We used a machine-learned model to estimate what the named method would give for every value below; these are not calculations or measurements. Some random noise has been added.

The best-site segregation energy obtained with ML-r²SCAN for Ru at an interstitial site at the interface that silicon(111) forms with Ta₂AlC (MAX phase) (remark: an idealized interface) is -3.82 eV.
Modelling the platinum-sulfur pair (Pt_Si–S_Si) in zinc-blende SiGe (ordered arrangement of the alloy atoms) with ML-HSE06, one finds that the binding energy for neutral pair from neutral constituents (positive if bound) is 1.31 eV.
Here the Eb for neutral pair from neutral constituents (> 0 is attractive) for Co_Zr–W_i in monoclinic O2Zr is given by ML-HSE06 as about 6.5 eV.
Next is the carbon–phosphorus complex (Cᵢ–P_Se) in 2H-tungsten diselenide (No. 194), where ML-HSE06 puts the complex binding energy for neutral defects (positive means attraction) at 1.5 eV.
For the copper-sulfur pair (Cuᵢ–S_O) in zircon-type ZrSiO₄, the binding energy Eb (neutral defects, positive if bound) expected from ML-HSE06 is 0.45 eV.
Our ML-r²SCAN estimate of the interfacial segregation energy for Ge on the Si sublattice located at the silicon(001)/Ta₀.₆Si₀.₄O₂.₃ boundary (remark: an idealized interface; a learned potential made the glass) is 0.0 eV.
When interstitial Li at the buried interface of lanthanum monogermanide-covered silicon(111) (remark: an idealized interface) is treated with ML-r²SCAN, the best-site segregation energy (interface minus semiconductor interior) is about -0.3 eV.
The ML-r²SCAN prediction for the best-site segregation energy (interface minus semiconductor interior) of a single S interstitial sitting between the trimolybdenum silicide film and the germanium(111) surface (remark: an idealized interface) is -1.7 eV.
In this work, the work of adhesion (energy per area to part the interface into relaxed surfaces, leaving the impurity where the energy is lower) for palladium(001) on iridium oxide (110) (rutile type) with 10.0 Cl atoms per square nanometre between them (remark: this method has passed no lab check, and failed one on pairs that react) at the ML-r2SCAN+rVV10 level is about 1.22 J/m^2.
Method: ML-HSE06; property: binding energy (positive if they attract) (between neutral defects); structure: Hf on Ge's site next to Se on Ge's site in diamond-cubic Ge (Fd-3m); value: about 1.4 eV.
With exchange and correlation described by ML-r²SCAN, the segregation energy (dopant energy at the best interface site minus that inside the semiconductor) for Se occupying one Ge site placed at the vanadium disilicide-on-germanium(001) interface (remark: an idealized interface) is -2.5 eV.
